Calculated results with some random noise added

According to approximate HSE06, a nearest-neighbor pair of a hydrogen atom at an interstitial site and a vacancy on the silicon site in β-Si3N4 (remark: the host may rearrange around v_Si–H_i(0); v_Si can rearrange into a lower defect) has an energy released by the reaction v_Si(-1) + H_i(+1) → v_Si–H_i(0) of 2.48 eV. According to approximate HSE06, Mg on Hf's site next to Si on Hf's site in monoclinic HfO2 (remark: the host may rearrange around Mg_Hf–Si_Hf(0)) has a pair binding energy (Mg_Hf(0) + Si_Hf(0) → Mg_Hf–Si_Hf(0)) of 1.34 eV. According to approximate HSE06, a single Ga vacancy adjacent to substitutional In on the Ga site in wurtzite GaN [P63mc] (remark: In_Ga–v_Ga can rearrange into a lower defect) has a transition level above valence band (-1/-2) of 2.18 eV. At the approximate HSE06 level, vacancy-mediated Se diffusion in AlAs [F-43m] (zinc-blende, on As's site, paired with a vacancy of As, charge +2) (remark: The guest and the vacancy have formal charges of one sign, so they may repel, and be kept together only by the definition) shows a diffusion barrier (in all three dimensions) of 2.9 eV.